Compound	Space group	Method	Poisson coefficient
WTiRhPd	Pmmm	ML-DFT-r2SCAN	0.31
In2BAs3O12	P6_3/m, No. 176	ML-DFT-r2SCAN	0.28
Tb10Ti13Sb18	I-43m	ML-DFT-r2SCAN	0.24
ZnAg2SiS4	I222, No. 23	ML-DFT-r2SCAN	0.37